A fitted model's guesses for known or invented materials (not simulated directly):

GaTi2VO6 in P1 | ML-r2SCAN+U | hole effective mass m$_h$*: 8 m₀
HfO$_2$(210) (polar orthorhombic hafnia structure)–Pd(001) interface | ML-r2SCAN+rVV10 with HSE06 band edges | electron barrier height: 3.3 eV
Li$_2$TlCa$_4$InO$_8$ in P2, monoclinic | ML-r2SCAN+rVV10 | hole effective mass m$_h$*: 2.2 m₀
rhombohedral Al$_2$O$_3$(01$\bar{1}$2) on a tetragonal Ca$_3$BN$_3$(110) substrate | ML-r2SCAN+rVV10 with HSE06 band edges | hole barrier from Al$_2$O$_3$ into Ca$_3$BN$_3$: -3.5 eV
Li6SrCa3P2N8 in P-3m1 | ML-HSE06 | predicted band gap: 2.9 eV
Li3Cr2NpS6 in C2/m | ML-r2SCAN+rVV10 (remark: without LO-TO splitting) | ω$_{max}$(Γ): 369 cm-1
LaAgOSe in P4/nmm, (102) surface | ML-r²SCAN | IP: 4.2 eV
YNi3P2 in C2/m, (100) surface | ML-r²SCAN | energy of oxygen adsorption with the regularized-restored SCAN (r²SCAN) functional: -1.4 eV